Estimates for ideal, clean interfaces

Calculations on Pm-3m ZrRh3(110) on Pnma Ca3SiO(001) with surrogate r2SCAN+rVV10 (remark: this method failed a lab check: work of separation) yield a work of separation of 2.48 J/m².
With surrogate r2SCAN+rVV10, we obtain for F-43m AlP(110) on Pnma LaGaO3(001) a work of separation of 2.07 J/m².
Calculations on Fm-3m LiCl(100) on Pnma ThSe2(101) with surrogate r2SCAN+rVV10 yield a work of separation of 0.13 J/m².
Calculations on orthorhombic BaPd(111) grown on hexagonal Lu(10-10) with surrogate r2SCAN+rVV10 yield a work of separation of 1.97 J/m².